* Zr6Rh7Nb16 (Fm-3m), neutral niobium vacancy (V_Nb), under niobium-rich conditions: ML-r²SCAN energy of formation 2.01 eV
* single-layer α-In2Se3 (octahedral In down)/Co (0001) interface: ML-r²SCAN+rVV10 unrelaxed work of adhesion 2.21 J/m^2